Surrogate-model predictions

{"compound": "monoclinic HfO2", "space_group": "P21/c", "system": "substitutional tungsten on the hafnium sublattice paired with a lithium interstitial", "method": "ML-predicted HSE06", "energy lowering upon pairing, W_Hf(+2) + Li_i(+1) → W_Hf–Li_i(+3) [eV]": -0.2}